| formula | symmetry | method | result |
|---|---|---|---|
| Sr8Yb3Zn2Cu12O26 | C2/m, monoclinic | ML-r2SCAN | formation energy -1.94 eV/atom |
| RaSr7Ta32O88(20-21) slab | P312, trigonal | an ML model of the study of adsorption in HSE06+D4 (starting from r2SCAN+rVV10's structures) | adsorption energy of CO by HSE06+D4 -0.78 eV |